Machine-learning estimates for possibly hypothetical materials:

With ML-r2SCAN+rVV10, we obtain for a (11-20) slab of HfH2Te (R3m) a valence band maximum below the vacuum level of 4.83 eV.
With ML-DFT-r2SCAN, we obtain for a (110) slab of Sn2PbO6 (P42/mnm) a valence band maximum below the vacuum level of 7.58 eV.
With ML-DFT-r2SCAN, we obtain for a (010) slab of ScRb3O4 (P21/c) a valence band maximum below the vacuum level of 2.84 eV.
With ML-DFT-r2SCAN, we obtain for a (10-1) slab of Al2GaZn4Co3Li10As10 (C2) a valence band maximum below the vacuum level of 3.74 eV.
With ML-r2SCAN+rVV10, we obtain for the (010) surface of Bi3SbS6 (Pc) a valence band maximum below the vacuum level of 5.69 eV.
Calculations on a (110) slab of CdSrI4 (Cmcm) with ML-r2SCAN+rVV10 yield a valence band maximum below the vacuum level of 6.75 eV.
With ML-r2SCAN+rVV10, we obtain for a (20-1) slab of Ac2O3 (C2/m) a valence band maximum below the vacuum level of 5.24 eV.
Calculations on a (110) slab of InSb (F-43m) with ML-r2SCAN+rVV10 yield a valence band maximum below the vacuum level of 4.71 eV.
With ML-DFT-r2SCAN, we obtain for a (311) slab of Al2MnTe4 (Fd-3m) a valence band maximum below the vacuum level of 5.32 eV.
With ML-r2SCAN+rVV10, we obtain for a (0001) slab of YBiSe3 (P-31m) a valence band maximum below the vacuum level of 6.41 eV.
Calculations on a (0001) slab of CdKP (P63/mmc) with ML-DFT-r2SCAN yield a valence band maximum below the vacuum level of 1.45 eV.
With ML-r2SCAN+rVV10, we obtain for a (11-20) slab of Zn5SeTe4 (R3m) a valence band maximum below the vacuum level of 5.53 eV.